Compound  Space group  Functional  Remark  Highest optical phonon frequency at Γ [1/cm]
MgInCuF9  R-3  ML-r²SCAN  without LO-TO splitting  602
monoclinic BeSiAsP  Cc  ML-r²SCAN  without LO-TO splitting  587
Ho3InO6  Cmc21  ML-r²SCANh  without LO-TO splitting  642
rhombohedral Ca3Cu2  R-3  ML-r²SCAN  without LO-TO splitting  203
cubic Rb2TiCl6  Fm-3m  ML-r²SCAN+rVV10  without LO-TO splitting  345
rhombohedral Ba3Ca4O7  R-3m  ML-HSE  without LO-TO splitting  508
monoclinic TlK(ClO4)2  P21/m  ML-r²SCANh  without LO-TO splitting  1237
Sr2BiGaO6  I4/m  ML-PBEsol+U  without LO-TO splitting  687
MgGa12Hg2Sb12S3  P1  ML-r²SCAN+rVV10  without LO-TO splitting  342
CaNb6Te28  Pmm2  ML-r²SCAN+rVV10  without LO-TO splitting  248
Bi2CoMnO6  P21/c  ML-r²SCAN+U  without LO-TO splitting  608
orthorhombic Al12AgSn2F21  Cmcm  ML-r²SCAN  without LO-TO splitting  694